Ba3Sc2MoO9 in C2/m / ML-r2SCAN shifted to the HSE06 gap / Abbe number 17
LiSF5 in Cc / ML-r2SCAN+SOC / r2SCAN gap with the coupling 6.1 eV
Li3BRh2O6 in R-3 / ML-r2SCAN+SOC / valence spin splitting 0.0 meV
Rb7Er6IrS14 in R-3, substitutional Zn on the Ir site (ZnIr) / ML-r2SCAN+rVV10, against HSE06's band edges (remark: 4f levels left out) / defect's deepest level, from the nearer band edge 0.7 eV